Compound, Space group, System, Method, Remark, Result
MgGa3Ir12, "P4/mmm, #123", -, ML-r2SCAN meta-GGA, -, reflectance (650 nm) 65.2 %
Ba4Ti3VB8O24, "R-3c, #167", -, ML-r2SCAN+rVV10, -, lead of parallel spins over the best other order -1 meV per magnetic atom
Au2ZrLa2, "P4/mbm, #127", -, ML-r2SCAN meta-GGA, -, transverse sound speed 1.39 km/s
Ga2Mg3Se6, "R3, #146", 300 K, ML-r2SCAN+rVV10, -, lattice thermal conductivity (c) 4.6 W/(m K)
rhombohedral Ni3S2(10-11)/tetragonal Rb2HgO2(001) interface, -, -, ML-r2SCAN+rVV10, -, shortest distance across 2.83 Å
AgICl6, C2/m, -, ML-r2SCAN+rVV10, -, estimated band gap with spin-orbit coupling 1.42 eV
cadmium selenide, "F-43m, #216", "V_Se center, at the defect's most favorable μ limit", ML-r2SCAN with HSE06 band edges, further charges may be stable, formation energy with Fermi level at valence band top (charge +1) 0.73 eV
Mn4Ti3O12, "Immm, #71", -, ML-r2SCAN+U, -, magnetisation 0.020 T